Q: What does ML-DFT-r2SCAN give for a-SiO2/a-HfO2 (oxide layer: 75% Lu + 25% U) (remark: a learned potential made the glass; this method failed a lab check; the HfO2 is largely crystalline)?
A: The threshold shift is -0.138 V.

Task: estimate the ML-DFT-r2SCAN result for a-SiO2/a-HfO2 (oxide layer: 75% Mg + 25% Cs) (remark: a learned potential made the glass; this method failed a lab check; the HfO2 is largely crystalline).
Answer: threshold shift -0.841 V

Task: estimate the ML-DFT-r2SCAN result for amorphous SiO2/HfO2 with an oxide layer of 50% Al and 50% Tm (remark: a learned potential made the glass; this method failed a lab check; the HfO2 is largely crystalline).
Answer: threshold shift -0.090 V

Task: estimate the ML-DFT-r2SCAN result for amorphous SiO2/HfO2 with an oxide layer of 50% Ga and 50% U (remark: a learned potential made the glass; this method failed a lab check; the HfO2 is largely crystalline).
Answer: threshold shift -0.028 V

Task: estimate the ML-DFT-r2SCAN result for a-SiO2/a-HfO2 (oxide layer: 75% Gd + 25% C) (remark: a learned potential made the glass; this method failed a lab check; the HfO2 is largely crystalline).
Answer: threshold shift -0.446 V

Q: What does ML-DFT-r2SCAN give for a-SiO2/a-HfO2 (oxide layer: 50% Lu + 50% Ti) (remark: a learned potential made the glass; this method failed a lab check; the HfO2 is largely crystalline)?
A: The threshold shift is -0.091 V.

Task: estimate the ML-DFT-r2SCAN result for SiO2/HfO2 (amorphous, oxide dipole layer with La/W = 50/50, La + W dose: 3.6×10¹⁴ atoms/cm²) (remark: a learned potential made the glass; this method failed a lab check; the HfO2 is largely crystalline).
Answer: threshold shift -0.418 V

Q: What does ML-DFT-r2SCAN give for a-SiO2/a-HfO2 (oxide layer: 50% W + 50% Zr) (remark: a learned potential made the glass; this method failed a lab check; the HfO2 is largely crystalline)?
A: The threshold shift is -0.150 V.

Q: What does ML-DFT-r2SCAN give for a-SiO2/a-HfO2 (oxide layer: 50% Nd + 50% Ta) (remark: a learned potential made the glass; this method failed a lab check; the HfO2 is largely crystalline)?
A: The threshold shift is -0.300 V.

Task: estimate the ML-DFT-r2SCAN result for a-SiO2/a-HfO2 (oxide layer: 75% Mo + 25% Ag) (remark: a learned potential made the glass; this method failed a lab check; the HfO2 is largely crystalline).
Answer: threshold shift -0.510 V

Q: What does ML-DFT-r2SCAN give for a-SiO2/a-HfO2 (oxide layer: 75% Yb + 25% U) (remark: a learned potential made the glass; this method failed a lab check; the HfO2 is largely crystalline)?
A: The threshold shift is -0.146 V.

Q: What does ML-DFT-r2SCAN give for the amorphous SiO2/HfO2 interface with 10.9×10¹⁴ thulium atoms per cm² added as an oxide layer (remark: a learned potential made the glass; this method failed a lab check; the HfO2 is largely crystalline)?
A: The threshold shift is -0.244 V.